About these data: all values are estimated by a machine-learned model of the named method and are neither calculated nor measured. Some random noise has been added.

For Mo(110) on SrO-terminated cubic perovskite-type SrTiO3(001) with Mn at 1/3 monolayer coverage where the two meet (remark: this method failed a lab check: a work of adhesion's change between two substrates), ML-r2SCAN+rVV10 gives the separation energy per unit area (after relaxation, impurity kept on the side that minimizes the energy) as 2.0 J m-2.
The ML-HSE06 prediction for the total binding energy of a cluster of two N and two Sb substituted next to a vacancy in silicon (remark: all defects neutral) is 7.9 eV.
In the ML-HSE06 description of a pair made of chlorine substituting for arsenic and antimony substituting for arsenic in GaAs (gallium arsenide), the binding energy (positive if they attract) (between neutral defects) is about 0.19 eV.
Modelling Ge on Al's site next to interstitial Na in zinc-blende AlAs (F-43m) with ML-HSE06, one finds that the E<sub>bind</sub> (> 0 is attractive) for neutral pair from neutral constituents is 0.4 eV.
